* Er5Si3 on Si(110), with segregated As: ML-r2SCAN with HSE06 band edges (remark: this method failed a lab check; 4f levels left out) electron barrier 0.31 eV